Surrogate-model predictions

P63/mmc InGaO3(10-12) on Fd-3m Si(111) / ML-estimated r2SCAN+rVV10 / work of separation W_sep 2.39 J/m²
Pm-3m LuPd(110) on P42/mnm MoO2(100) / ML-estimated r2SCAN+rVV10 / work of separation W_sep 2.56 J/m²
Cu2S(100)/ZnGeAs2(110) / ML-estimated r2SCAN+rVV10 / work of separation W_sep 0.6 J/m²
Pnma Ni2Si(100) on Pm-3n Mo3Si(110) / ML-estimated r2SCAN+rVV10 / work of separation W_sep 4.81 J/m²
Hf3Te2(001)/TiC(100) / ML-estimated r2SCAN+rVV10 / work of separation W_sep 0.43 J/m²
Ag3Sn(001)/VB2(10-12) / ML-estimated r2SCAN+rVV10 / work of separation W_sep 2.34 J/m²
Ta2N(11-2-1)/PtCoO2(0001) / ML-estimated r2SCAN+rVV10 / work of separation W_sep 6.71 J/m²
P4/mmm FePt(101) on Im-3m Fe(110) / ML-estimated r2SCAN+rVV10 / work of separation W_sep 4.54 J/m²
HfTe2(0001)/Ge(110) / ML-estimated r2SCAN+rVV10 (remark: this method failed a lab check: work of separation) / work of separation W_sep 0.33 J/m²
Os(10-11)/CuAl2(211) / ML-estimated r2SCAN+rVV10 / work of separation W_sep 4.93 J/m²
Pt2Si(112)/NbIr(110) / ML-estimated r2SCAN+rVV10 / work of separation W_sep 4.15 J/m²
Ru7B3(10-10)/TiIr3(100) / ML-estimated r2SCAN+rVV10 / work of separation W_sep 5.23 J/m²
TiSi2(010) (Fddd)/TbN(100) / ML-estimated r2SCAN+rVV10 (remark: this method failed a lab check: work of separation) / work of separation W_sep 1.85 J/m²
Sr(001) on Si-ended Mo3Si(110) (A15 structure) / ML-estimated r2SCAN+rVV10 (remark: this method has passed no lab check, and failed one on pairs that react) / work of separation W_sep 2.06 J/m²
K2PtS2(011)/Pr2O2Te(101) / ML-estimated r2SCAN+rVV10 / work of separation W_sep 0.63 J/m²
tetragonal YSi2(101)/Ru(0001) / ML-estimated r2SCAN+rVV10 / work of separation W_sep 3.97 J/m²
In2Si2O7(010)/SrCN2(01-12) / ML-estimated r2SCAN+rVV10 / work of separation W_sep 1.19 J/m²
WSe2(0001)/PbS(111) / ML-estimated r2SCAN+rVV10 / work of separation W_sep 0.25 J/m²
ScRh3(111)/Ac(100) / ML-estimated r2SCAN+rVV10 / work of separation W_sep 3.09 J/m²
Pnnm CrB4(001) on P21/c MoO2(10-1) / ML-estimated r2SCAN+rVV10 / work of separation W_sep 2.9 J/m²
F-43m AlSb(110) on P42/mnm GeO2(110) / ML-estimated r2SCAN+rVV10 / work of separation W_sep 1.27 J/m²
HfSi(110)/HfB2(0001) / ML-estimated r2SCAN+rVV10 / work of separation W_sep 4.05 J/m²
Pt(100)/NiMnSb(100) / ML-estimated r2SCAN+rVV10 / work of separation W_sep 4.41 J/m²
P4/nmm TaMoN(001) on I4/mmm Y2BiO2(001) / ML-estimated r2SCAN+rVV10 / work of separation W_sep 1.74 J/m²
PtSe2(0001)/NiS(10-11) / ML-estimated r2SCAN+rVV10 / work of separation W_sep 0.31 J/m²
Bi(0001)–Si-terminated W5Si3(110) interface / ML-estimated r2SCAN+rVV10 (remark: this method has passed no lab check, and failed one on pairs that react) / work of separation W_sep 0.8 J/m²
P6/mmm TaB2(0001) on P-31m SrSb2O6(11-20) / ML-estimated r2SCAN+rVV10 (remark: this method failed a lab check: work of separation) / work of separation W_sep 4.27 J/m²
I41/a CaZnF4(101) on R-3m RbNdSe2(10-14) / ML-estimated r2SCAN+rVV10 / work of separation W_sep 0.86 J/m²
TiGa3(112)/GdScO3(110) / ML-estimated r2SCAN+rVV10 (remark: this method failed a lab check: work of separation) / work of separation W_sep 1.64 J/m²
HoTl(111)/NbPd3(001) / ML-estimated r2SCAN+rVV10 / work of separation W_sep 3.3 J/m²
InS(100)/tetragonal BaTiO3(100) / ML-estimated r2SCAN+rVV10 / work of separation W_sep 0.71 J/m²
Hf2Si(101)/Au(111) / ML-estimated r2SCAN+rVV10 / work of separation W_sep 3.44 J/m²